Machine-learning estimates, not calculations

Within surrogate HSE06, the Ti(Hf)–Na(i) complex in m-hafnium(IV) oxide is found to have a pair binding energy for neutral pair from neutral constituents (positive means attraction) of 2.52 eV.
Within estimated HSE06, the Nb(Si)–S(O) complex in α-quartz silicon(IV) oxide (P3221, trigonal) is found to have a pair binding energy for Nb(Si)⁺ + S(O)²⁺ -> (Nb(Si)-S(O))³⁺ (positive means attraction) of -0.16 eV.
Within surrogate HSE06, La on In's site next to La on In's site in bixbyite In2O3 (Ia-3) is found to have a pair binding energy for La(In)⁰ + La(In)⁰ -> (La(In)-La(In))⁰ (positive means attraction) of 0.03 eV.
The Mg(Al)–Na(Al) complex in w-aluminium nitride was studied in ML-predicted HSE06, where its pair binding energy for Mg(Al)⁻ + Na(Al)⁻ -> (Mg(Al)-Na(Al))²⁻ (positive means attraction) equals -0.22 eV.
Within ML-predicted HSE06, the Hf(W)–v(Se) complex in 2H-tungsten(IV) selenide (P63/mmc, hexagonal) is found to have a pair binding energy for E_F at the VBM (positive means attraction) of 0.44 eV.
As migration by the vacancy mechanism in C (Fd-3m) (diamond-cubic, on C's site, paired with a vacancy of C, charge 0) was studied in ML-r²SCAN, where its migration barrier equals 8.38 eV.
Within surrogate HSE06, the Si(In)–Cu(i) complex in CuAu-I ordered As2GaIn (an ordered alloy) is found to have a pair binding energy for Si(In)⁺ + Cu(i)⁺ -> (Si(In)-Cu(i))²⁺ (positive means attraction) of -0.26 eV.
Within ML-estimated r²SCAN, v(Ca)-mediated Si(Ca) diffusion in fluorite-type calcium difluoride (q=0) is found to have a migration barrier of 2.02 eV.
Ba on Ge's site next to Fe on Ge's site in rutile GeO2 (P42/mnm) was studied in estimated HSE06 (remark: shallow levels aren't counted), where its (2+/+) double donor level above the valence band equals 0.33 eV.
Within surrogate HSE06, a B substitutional on Zn adjacent to vanadium in an interstitial position in indium gallium zinc oxide (P2/m, monoclinic) (an ordered alloy) is found to have a pair binding energy for B(Zn)⁺ + vanadium(i)²⁺ -> (B(Zn)-vanadium(i))³⁺ (positive means attraction) of 0.11 eV.
The Sn(Zn)–Sr(Zn) complex in wurtzite zinc monoxide (P63mc, hexagonal) was studied in surrogate HSE06, where its pair binding energy for E_F at the VBM (positive means attraction) equals 0.05 eV.
The C(O)–Ni(i) complex in bixbyite yttrium sesquioxide was studied in ML-predicted HSE06 (remark: shallow levels aren't counted), where its (6+/4+) transition level above the valence band equals 1.82 eV.
The Ga(Sr)–O(Sr) complex in tetragonal strontium titanium trioxide (I4/mcm, tetragonal) was studied in ML-predicted HSE06, where its pair binding energy for Ga(Sr)⁻ + O(Sr)³⁻ -> (Ga(Sr)-O(Sr))⁴⁻ (positive means attraction) equals 0.52 eV.
Within ML-predicted HSE06, C on O's site next to Ge on Si's site in HfSiO4 (I41/amd) is found to have a pair binding energy for neutral pair from neutral constituents (positive means attraction) of 0.72 eV.
Within ML-estimated HSE06, the Na(Cu)–H(i) complex in red copper oxide (Pn-3m, cubic) (remark: shallow levels aren't counted) is found to have a (+/0) donor level above the valence band of 0.94 eV.
Sc on Si's site next to interstitial C in beta-Si3N4 (P63/m) was studied in surrogate HSE06 (remark: shallow levels aren't counted), where its (+/0) donor level below the conduction band equals 4.14 eV.